Task: estimate the ML-DFT-r2SCAN result for K2SiS4 [P-1].
Answer: mean lattice thermal conductivity with one isotope of each element at 300 K by the Boltzmann equation in r2SCAN 0.6 W/(m K)

Q: What does ML-r²SCAN+rVV10 with HSE06 band edges give for the Hf (0001) (P6₃/mmc)/NaO (0001) (P6₃/mmc) interface (remark: this method failed a lab check)?
A: The electron barrier is 2.3 eV.

Q: What does ML-DFT-r2SCAN give for crystalline Ta₃HfN₄/a-HfO₂ (remark: a learned potential made the glass; this method failed a lab check)?
A: The effective work function is 4.5 eV.

Task: estimate the ML-r²SCAN+rVV10 result for non-crystalline Zr₀.₃₆Hf₀.₃₄Y₀.₃O₁.₈₅ (remark: a learned potential made the glass).
Answer: Young's modulus 135 GPa